The numbers that follow are not calculations or measurements: all are machine-learned estimates of what the specified method would give. Some random noise has been added.

Question: For Mn on Zn's site next to interstitial Ag in zinc-blende ZnS (F-43m), what is the E<sub>bind</sub> (> 0 is attractive) for neutral defects in estimated HSE06? Answer: 0.82 eV.
Estimated r2SCAN predicts the segregation energy per atom (most stable interface position minus a position inside the semiconductor) for a single Au interstitial at the junction of ScRh (relaxed from COD 2310892) and Si(001) (remark: an idealized interface) to be about -2.33 eV.
For a system consisting of the TiN(001)/MoB(112) (α-MoB structure) stack with Mn at a coverage of 1/4 ML between the layers (remark: this method has passed no lab check, and failed one on pairs that react), the estimated r²SCAN+rVV10 interfacial work of separation (both surfaces relaxed, impurity retained by the one that binds it more strongly) is 3.4 J/m2.
According to estimated HSE06, the trap binding energy (last interstitial only, all species neutral, positive if trapped) for diamond cubic Si containing a single B interstitial attached to a dopant-vacancy complex of composition TeV equals 6.2 eV.
The estimated r²SCAN+rVV10 work of separation for the RuAl(110)/Al2O3(100) (β-gallia structure) boundary decorated with C impurities at 1.0e15 cm⁻² (remark: this method failed a lab check: a work of adhesion's change between two substrates) is 0.4 J/m2.
In estimated HSE06, the pair binding energy (neutral defects, positive means attraction) associated with Re on Ge's site next to interstitial Ti in diamond-cubic Ge (Fd-3m) is 2.3 eV.
Density functional theory with estimated HSE06 puts the binding energy (positive if they attract) (between neutral defects) for the complex formed by interstitial fluorine and interstitial aluminum in monoclinic Ga₂O₃ at 4.4 eV.
Next is an interstitial Li atom sitting between the Al2Hf2O7 film and the Si(001) surface (remark: an idealized interface; a learned potential made the glass), where estimated r2SCAN puts the segregation energy (energy change on moving the dopant from inside the semiconductor to its most stable interface site) at about -1.5 eV.
Within the estimated HSE06 approximation, the trapping energy (energy released when the neutral cluster binds one more neutral interstitial) for Cr at an interstitial site trapped by a cluster of two Sb substituted next to a vacancy in diamond-cubic Ge (Fd-3m) takes the value 2.1 eV.
